Q: What does ML-HSE06 + SOC give for the junction between InAs1−xPx (x = 0.8125) and AlxGa1−xSb (x = 0.3125), strained to InP (001) (remark: this method failed a lab check)?
A: The CBO (Al0.3125Ga0.6875Sb relative to InAs0.1875P0.8125) is 0.70 eV.

Task: estimate the ML-r2SCAN result for ZnK4As2 (R-3m, no. 166) (at T = 300 K).
Answer: isotopically pure lattice thermal conductivity 1.27 W/(m K)